Estimates, from a fitted model

# ML-estimated fundamental gap [eV]
Li0.5Ge0.96Si0.04Pb1.75S4, 2.06
CsAl₃P₂S₁₀, 3.55
CsFeBP2.1As0.9O11, 2.92
In₀.₀₅Ga₀.₉₅N, 3.06
Y₂Zn₂GeO₇ [P4̄2₁m, no. 113], 4.57
NiSn₀.₅Si₀.₅O₃, 3.56
La₃In₀.₇₅Ga₀.₂₅Ge₀.₅S₇, 2.57
Mo₀.₈₅Ir₀.₁₅O₃, 1.84
LiErS2 [R-3m], 3.58
Sc₀.₅₄Sm₀.₄₆VO₄, 3.44
C4H19Cs19Zn7N4Se19, 2.78
AgEuVS₄, 0.95
Ta₂CuO₆, 2.59
Mn₂W₃O₈, 1.67
LiTaN₂, 1.94
Zn0.81Be0.19Te, 2.58
Cu₂GeO₂.₇₇Te₀.₂₃, 1.85
Cs₁.₇₂Na₀.₂₈C₂O₄, 4.31
Ce2Sc2O7, 3.44
RbHg₀.₈₅Cd₀.₁₅SbSe₃, 1.67
NaSr3Te6Ru, 0.48
La₂Mn(SO)₂, 2.06
PbErN2Br, 1.90
Ni0.8Nb0.2O, 2.44
K₃AuS₂, 2.46
ZnGa₂Se₃S, 2.75
Fe₀.₉₈Ba₀.₀₂TiO₃ [P4mm, no. 99], 1.50
CsSn₀.₁₂Ge₀.₈₈Br₃, 2.36
Al2Cd3Cl8, 4.16
Li₂SiTeO₆, 5.12
K₂PbSnS₄ [R3c, no. 161], 2.09
NiFeF₄, 5.11